Estimated by a model fitted to DFT

compound, space group, system, theory, remark, result
"SiGe, ordered as zinc blende (the real alloy is random)", -, Be_Si-F_Ge complex, surrogate HSE06, -, binding energy when E_F lies at mid-gap 2.07 eV
monoclinic HfO2, -, nearest-neighbour pair of the P_Hf substitutional defect and a single Na interstitial, estimated HSE06, shallow levels aren't counted, transition level above valence band (0/-2) 4.64 eV
α-Al2O3, -, nearest-neighbour configuration of Sn substituting for Al and a single N atom replacing O, surrogate HSE06, -, binding energy (positive if they attract) (N_O(+3) + Sn_Al(+1) → N_O–Sn_Al(+4)) -1.12 eV
bixbyite Sc2O3, -, complex of In substituting for Sc and a C atom at an interstitial site, estimated HSE06, shallow levels aren't counted, "+1/0 level, VBM-referenced 3.14 eV"
"hafnon, HfSiO4", -, Si occupying one Hf site as a nearest neighbour of a single In atom replacing Si, ML-predicted HSE06, shallow levels aren't counted, ε(+2/+1) above the valence band maximum 0.27 eV
GaP, -, "Y on the Ga site paired with a Ga vacancy in charge state -3, zinc-blende", ML-estimated r2SCAN, -, migration barrier 2.3 eV
cuprite Cu2O, -, one Ta atom in place of a host Cu atom next to an extra Ni atom between lattice sites, ML-predicted HSE06, shallow levels aren't counted, ε(+2/+1) − E_V 1.09 eV
bixbyite In2O3, Ia-3, F on O's site next to Sr on In's site, ML-predicted HSE06, shallow levels aren't counted, E_C − ε(+1/0) 2.27 eV